Rough figures, taken from calculations and perturbed at random

4H-SiC in P63mc, Si on C's site next to interstitial F by approximate HSE06 => pairing energy (positive if bound) for neutral pair from neutral constituents 1.69 eV
2H-WSe2 in P63/mmc, vacancy of W next to a vacancy of W by approximate HSE06 => pairing energy (positive if bound) for V_W′ + V_W′ → (V_W–V_W)′′ 1.83 eV
ZnO, defect pair of a sodium dopant on a zinc site and a silver dopant on a zinc site (NaZn–AgZn) by approximate HSE06 (remark: a level of Na_Zn may be missing) => pairing energy (positive if bound) for Ag_Zn^{•} + Na_Zn′ → (Ag_Zn–Na_Zn)^{×} 0.74 eV
baddeleyite (ZrO2), defect pair of a magnesium dopant on a zirconium site and a gallium dopant on a zirconium site (MgZr–GaZr) by approximate HSE06 (remark: the host may rearrange around Ga_Zr–Mg_Zr(0); the host may rearrange around Ga_Zr–Mg_Zr(-1)) => acceptor ionization energy (0/−) 0.74 eV